# Estimates from a network trained on simulations for possibly hypothetical materials

With ML-r2SCAN, we obtain for TaScSr2O6 [Fm-3m, No. 225] a static dielectric constant of 48.5.

With ML-HSE06, we obtain for the (11-20) surface plane of S [R-3, No. 148] (from the bulk band edges) a valence band maximum below the vacuum level of 6.24 eV.

Calculations on TaRh3 on Cd2SeTe(110) with ML-r2SCAN yield an interface energy E_int of 1.20 J/m².

Calculations on Cu6La2Ca [P6/mmm, No. 191] with ML-r2SCAN yield a G of 17.1 GPa.

Calculations on the interface of SrSnO3 with LaAlxY1−xO3 (x = 0.5) (substrate: LaSc0.25In0.75O3(001)) with an ML model of a dielectric-dependent hybrid + SOC (remark: this method failed a lab check) yield an Ev(SrSnO3) - Ev(LaAl0.5Y0.5O3) of -0.59 eV.

With ML-r2SCAN, we obtain for AuMoTm2 [P4_1, No. 76] a ħω_p of 2.81 eV.

With ML-r2SCAN, we obtain for Pd at infinite dilution in Hf [P6_3/mmc, No. 194] an impurity solution energy relative to its pure element of -0.31 eV.

Calculations on BeAu2O4 [P1] with ML-r2SCAN yield a G of 46.4 GPa.

Calculations on the interface of ZnS with In0.75Ga0.25As0.5P0.5 (substrate: AlP0.4375Sb0.5625(001)) with ML-HSE06 + SOC (remark: this method failed a lab check) yield an Ec(In0.75Ga0.25As0.5P0.5) - Ec(ZnS) of -0.44 eV.

Calculations on Si0.59Zr0.26Ba0.15O0.74N0.74 glass with ML-r²SCAN+rVV10 (remark: a learned potential made the glass) yield a Young's modulus E of 111 GPa.

With ML-r²SCAN with HSE06 band edges, we obtain for Cu-site Ho in SrCu₂SiS₄ [I222] (at the chemical potential limit most favorable to the defect) (remark: further charges may be stable) a formation energy with the Fermi level at midgap of 3.44 eV.

With ML-r2SCAN, we obtain for a neutral O vacancy in Ac2Mo2P3O14 [P21] (O-rich) a formation energy E_f of 4.64 eV.